# Estimates from a network trained on simulations for possibly hypothetical materials (not simulated directly)

Q: What does ML-r2SCAN, quasi-harmonic to first order give for Pt3Si (space group Pmmn, orthorhombic)?
A: The r2SCAN-calculated average linear thermal expansivity at T = 300 K is 10.4 10⁻⁶/K.

Task: estimate the ML-r2SCAN result for C13H16N2O2 (space group P-1, triclinic).
Answer: average linear thermal expansion coefficient at 300 K 22.3 10⁻⁶/K

Q: What does ML-r2SCAN, quasi-harmonic to first order give for CdZr2O5 (space group Cmcm, orthorhombic)?
A: The r2SCAN-calculated average linear thermal expansivity at T = 300 K is 3.6 10⁻⁶/K.

Q: What does ML-r2SCAN give for Y2HfO5 (space group P21/c, monoclinic)?
A: The average linear thermal expansion coefficient at 300 K is 7.6 10⁻⁶/K.